CaTa<sub>2</sub>O<sub>6</sub> (Pbcn)
functional: ML-r2SCAN, quasi-harmonic to first order
average linear CTE at 300 K (r2SCAN): 6.6 ppm/°C